Approximate values from a learned model for materials that may not exist (not simulated directly)

We ran ML-r2SCAN meta-GGA on K2TeOF4 [Cmcm] and found that its hole mass is 18.8 m_e. We ran ML-r2SCAN meta-GGA on Sn4Se4S [P3m1] and found that its bulk modulus is 24.4 GPa. We ran ML-r2SCAN+rVV10 on monolayer ZrS3 on a Cu(110) electrode and found that its unrelaxed work of separation is 1.98 J/m². When a film of bcc W(100) on ThN(100) is calculated with ML-r2SCAN+rVV10 (remark: this method failed a lab check), the work of separation is 3.67 J/m². When Y6CuIn3 [Pmmm] is calculated with ML-r2SCAN meta-GGA, the estimated band gap is 0.00 eV. When Ra and La on each other's sites in Ra2LaFe3O8 [P4/mmm] (charge: 0) is calculated with ML-r2SCAN+U, the energy to exchange two nearby atoms is 0.80 eV. We ran an ML model of a dielectric-dependent hybrid + SOC on the β-Al0.25In0.25Ga1.5O3/β-(AlxGa1−x)2O3 (x = 0.25) heterojunction on a (010) β-AlIn0.5Ga0.5O3 substrate (remark: this method failed a lab check) and found that its hole barrier from the first layer into the second is -0.08 eV. When F_O in diopside-type MgCaGe2O6 (in the growth limit that most favours this defect) is calculated with ML-r2SCAN with HSE06 band edges (remark: further charges may be stable), the formation energy with Fermi level in mid gap is 0.28 eV.